Within ML-HSE, 35.3Al₂O₃-33.6La₂O₃-27.6SiO₂-3.4Ta₂O₅ glass (mol%) (remark: a learned potential made the glass) is found to have an estimated Eg including tail states of 5.44 eV. Within ML-HSE, amorphous Sb65Al35 oxynitride with 15% N (remark: a learned potential made the glass) is found to have an estimated Eg including tail states of 3.14 eV. Within ML-HSE, amorphous Sb76Ta24 oxynitride with 8% N (remark: a learned potential made the glass) is found to have an estimated Eg including tail states of 3.30 eV. As₄₈Si₁₆Te₂₄Se₁₂ glass was studied in ML-HSE (remark: a learned potential made the glass), where its estimated electronic gap not counting tail states equals 1.73 eV.